CuPd2S4 (Imma, no. 74)
functional: ML-r2SCAN
lowest plasma frequency: 2.45 eV

LaIn2Al3 (C2/m)
functional: ML-r2SCAN
lowest plasma frequency: 3.33 eV